Estimated by a model fitted to DFT

hexagonal La2O3, interstitially diffusing Te, q = -2 by ML-estimated r2SCAN → migration enthalpy 0.95 eV
SiC (P63mc), Co on interstitial sites in the +2 charge state, 4H by surrogate r2SCAN → energy barrier for diffusion (excluding formation) 2.46 eV
rutile tin dioxide (P42/mnm, #136), interstitial vanadium diffusion, 2+ charge state by surrogate HSE → migration barrier 0.99 eV
ZrN (Fm-3m), Re(N) diffusing via V(N), rock-salt by ML-r2SCAN → long-range migration barrier 3.84 eV